amorphous B66Ti20Al14 oxide; ML-r2SCAN+rVV10 (remark: a learned potential made the glass); density: 2.4 g/cm³
amorphous C53Si25Co14O8 at 2.547 g/cm³; ML-r2SCAN+rVV10 (remark: a learned potential made the glass); Young's modulus: 206 GPa
LaScO3/Ba0.5Pb0.5HfO3 on NdScO3(001); an ML model of a dielectric-dependent hybrid + SOC (remark: this method failed a lab check); electron barrier from the first layer into the second: -1.8 eV
Mg40BeZn7N32 (Imm2), (010) surface; ML-r2SCAN meta-GGA; ionization potential: 3.5 eV
BaRhBN (P4/nmm); ML-r2SCAN, quasi-harmonic to first order; mean linear thermal expansion at 300 K by r2SCAN: 10 10⁻⁶/K
NbTa/a-HfO2 interface; ML-r2SCAN meta-GGA (remark: a learned potential made the glass); unrelaxed work of separation: 3.2 J/m²
CaY2O4 (Pnma), Ca on Y's site; ML-HSE06 hybrid DFT (remark: further charges may be stable); transition level above valence band (0/-1): 0.6 eV
WMoSe4 (P-6m2), W vacancy; ML-HSE06 hybrid DFT (remark: further charges may be stable); transition level above valence band (0/-1): 0.6 eV